Estimates, from a fitted model

# ML-estimated electronic dielectric constant; ML-estimated Young modulus [GPa]; ML-estimated thermal expansion coefficient [×10⁻⁶ K⁻¹]
Fe9Te5Pb6O30 [P6322] | 5.2 76 10.6
In2CoSe4 | 7.4 45.2 10.3
LiSiSbO5 | 2.98 159 8.0
GeO | 6.1 74 15.5
PtBr4 (platinum(IV) bromide) | 5.8 22.4 29.3
TmBr3 | 3.41 23.1 23.3
FeEu2H2O5 | 4.90 124 10.3
Ta5Y2LiO16 | 4.50 188 7.6